{"compound": "Mg3CoCu6Pt6", "space_group": "P4/mmm", "method": "ML-DFT-r2SCAN", "volume magnetization μ0M [T]": 0.05}
{"compound": "In₄HgP₄Se", "space_group": "R3m", "system": "P_Se, optimal growth conditions for forming the defect", "method": "ML-r²SCAN+rVV10 with HSE06 band edges", "remark": "further charges may be stable", "formation energy at the VBM for charge state +1 [eV]": 1.3}
{"compound": "SmAgBaTe₃", "space_group": "P2₁/m", "method": "ML-r²SCAN+rVV10", "C13 [GPa]": 25}
{"compound": "Zr₅SrBa₄O₁₅", "space_group": "P4/mmm", "method": "ML-DFT-r2SCAN", "electron mass parallel to the c-axis [mₑ]": 0.8}
{"compound": "Sn₂Mg₂Sb₃P", "space_group": "C2", "method": "ML-r²SCAN+rVV10", "C44 [GPa]": 27}
{"compound": "CoLuCl6", "space_group": "C2/c", "method": "ML-r²SCAN+U+rVV10", "maximum spin moment within an atomic sphere [Bohr magnetons]": 2.7}
{"compound": "Ga₂SeS₂", "space_group": "I4₁md", "method": "ML-r²SCAN and r²SCAN+rVV10", "electronic contribution to the polarizability [Å³ per formula unit]": 17}
{"compound": "Mg₂VO₅B", "space_group": "Pbam", "method": "ML-r²SCAN+rVV10", "specific heat at constant volume at 298 K [J g⁻¹ K⁻¹]": 0.79}
{"compound": "Y₃Sc₃Ge₆Ir₂Pd₂", "space_group": "P4mm", "method": "ML-DFT-r2SCAN", "maximum phonon frequency [cm-1]": 287}
{"compound": "RbTb2AgS4", "space_group": "Cmcm", "method": "ML-DFT-r2SCAN", "remark": "4f levels left out", "predicted volumetric deformation potential of the energy gap [eV]": 2.4}
{"compound": "Nb₃Ta₃SbO₁₂", "space_group": "Imm2", "method": "ML-r²SCAN+U", "F_vib(100 K) [meV atom⁻¹]": 65}
{"compound": "Tl₂ScCa₂", "space_group": "Pmna", "method": "ML-DFT-r2SCAN", "ρλ product along the least favorable axis [×10⁻¹⁶ Ω m²]": 78}